Surrogate-model predictions

According to ML-HSE06, Ta on Hf's site next to interstitial Cu in monoclinic HfO2 in P21/c has an E$_{bind}$ (Fermi level at the host's own trapped hole's level, positive means attraction) of -0.83 eV.